# Output of a DFT surrogate for materials that may not exist (not first-principles results)

Bi6LuO36Y17 (P1) / ML-r2SCAN meta-GGA / elastic modulus c13: 82 GPa
BInO6Te (P42nm) / ML-r2SCAN+U / vibrational free energy at 50 K: 88.4 meV/atom
Fm-3m Au(100) on I4/m Ba2IrNbO6(110) / ML-r2SCAN+rVV10 / shortest interfacial contact distance: 2.28 angstrom
Mg5AuIn4 (P4/mmm) / ML-r2SCAN meta-GGA / ratio of absorption cross-section to particle volume for a small sphere suspended in water at wavelengths of 700 to 1350 nm: 1.42 μm²/μm³
interface of GaAs1−xSbx (x = 0.5) with In0.3125Al0.6875As0.875Sb0.125, coherently strained to (001)-oriented GaSb / ML-HSE06+SOC / estimated energy gap of GaAs0.5Sb0.5: 0.314 eV
Ga3Mg3Y5 (P-3m1) / ML-r2SCAN meta-GGA / intensity reflection coefficient at 450 nm: 55.7 %
YTi2Ru3 (Pm) / ML-r2SCAN meta-GGA / bulk modulus divided by modulus of rigidity: 2.27
C14H4N2O8Ge2 (C2/c) / ML-r2SCAN+rVV10 / effective mass of electrons along the crystallographic c axis: 3.6 m_e
AgGa4La2Zn3 (P-1) / ML-r2SCAN meta-GGA / intensity reflection coefficient at 650 nm: 56.8 %
CoIr2La6Pd (R3) / ML-r2SCAN meta-GGA / solar absorptance αs (opaque): 45.6 %
H2RbS2Tl (I4/m) / ML-r2SCAN meta-GGA / vibrational energy at 0 K: 83 meV/atom
BeCd8Mg8Se32Zn15 (P-4) / ML-HSEsol / D_calc: 4.93 g/cc